Estimates for ideal, clean interfaces

{"compound": "cubic TiIr3(110)/orthorhombic GeSe(001) interface", "method": "ML-estimated r2SCAN+rVV10", "remark": "this method failed a lab check: work of separation", "work of separation W_sep [J/m²]": 2.75}
{"compound": "trigonal HfS2(0001)/hexagonal Li3N(10-10) interface", "method": "ML-estimated r2SCAN+rVV10", "work of separation W_sep [J/m²]": 0.62}
{"compound": "cubic Ba3SnO(110)/rhombohedral LiPb(11-20) interface", "method": "ML-estimated r2SCAN+rVV10", "work of separation W_sep [J/m²]": 0.69}
{"compound": "Pm-3m TbZn(110) on P63/mcm Y5Si3(10-10)", "method": "ML-estimated r2SCAN+rVV10", "work of separation W_sep [J/m²]": 2.35}
{"compound": "TiSi2(010) [Cmcm]/hexagonal MnSb(10-10) interface", "method": "ML-estimated r2SCAN+rVV10", "work of separation W_sep [J/m²]": 2.09}
{"compound": "cubic LaRh2(110)/monoclinic YTaO4(001) interface", "method": "ML-estimated r2SCAN+rVV10", "remark": "this method failed a lab check: work of separation", "work of separation W_sep [J/m²]": 1.49}
{"compound": "orthorhombic Ag2SO4(011)/hexagonal SrP(10-10) interface", "method": "ML-estimated r2SCAN+rVV10", "work of separation W_sep [J/m²]": 1.95}
{"compound": "orthorhombic Pd3S(001)/rhombohedral RhF3(01-12) interface", "method": "ML-estimated r2SCAN+rVV10", "remark": "this method failed a lab check: work of separation", "work of separation W_sep [J/m²]": 1.41}
{"compound": "cubic Mo3Ga(110)/tetragonal CuInS2(101) interface", "method": "ML-estimated r2SCAN+rVV10", "remark": "this method failed a lab check: work of separation", "work of separation W_sep [J/m²]": 3}
{"compound": "cubic Fe(111)/hexagonal WS2(0001) interface", "method": "ML-estimated r2SCAN+rVV10", "remark": "this method failed a lab check: work of separation", "work of separation W_sep [J/m²]": 0.99}
{"compound": "P6/mmm NbAu2(11-20) on Pnma ZrPtGe(001)", "method": "ML-estimated r2SCAN+rVV10", "work of separation W_sep [J/m²]": 3.29}
{"compound": "tetragonal Ba2PbO4(001)/tetragonal Ba3TiS5(001) interface", "method": "ML-estimated r2SCAN+rVV10", "work of separation W_sep [J/m²]": 0.66}
{"compound": "Fe(110) on MoB2(10−14) (rhombohedral MoB2 structure)", "method": "ML-estimated r2SCAN+rVV10", "remark": "this method has passed no lab check, and failed one on pairs that react", "work of separation W_sep [J/m²]": 4.49}
{"compound": "P63/mmc La(0001) on P63/mmc BN(0001)", "method": "ML-estimated r2SCAN+rVV10", "remark": "this method failed a lab check: work of separation", "work of separation W_sep [J/m²]": 0.39}
{"compound": "cubic Ni(100)/trigonal IrGe4(10-10) interface", "method": "ML-estimated r2SCAN+rVV10", "work of separation W_sep [J/m²]": 3.64}
{"compound": "CuAu(101) bonded to polar orthorhombic hafnia-type ZrO2(110)", "method": "ML-estimated r2SCAN+rVV10", "remark": "this method failed a lab check: a work of adhesion's change between two substrates", "work of separation W_sep [J/m²]": 1.21}
{"compound": "cubic HoTl(110)/cubic ZrB12(110) interface", "method": "ML-estimated r2SCAN+rVV10", "work of separation W_sep [J/m²]": 3.17}
{"compound": "orthorhombic V6Si5(010)/hexagonal Mg(10-11) interface", "method": "ML-estimated r2SCAN+rVV10", "work of separation W_sep [J/m²]": 2.31}
{"compound": "tetragonal TiAlN2(110) [rock salt (100)]/trigonal ZrTe2(0001) interface", "method": "ML-estimated r2SCAN+rVV10", "work of separation W_sep [J/m²]": 0.78}
{"compound": "P-3m1 SnS2(0001) on I-42d CuAlS2(101)", "method": "ML-estimated r2SCAN+rVV10", "work of separation W_sep [J/m²]": 0.26}
{"compound": "Pmmn TaNi3(100) on Pmmn Cu3Al(100)", "method": "ML-estimated r2SCAN+rVV10", "work of separation W_sep [J/m²]": 4.47}
{"compound": "TiSi2(111) [Fddd]/orthorhombic NdRhO3(001) interface", "method": "ML-estimated r2SCAN+rVV10", "remark": "this method failed a lab check: work of separation", "work of separation W_sep [J/m²]": 2.86}
{"compound": "cubic CdS(110)/rhombohedral NaYS2(10-14) interface", "method": "ML-estimated r2SCAN+rVV10", "work of separation W_sep [J/m²]": 0.67}
{"compound": "cubic InP(100)/tetragonal LaSF(001) interface", "method": "ML-estimated r2SCAN+rVV10", "work of separation W_sep [J/m²]": 0.89}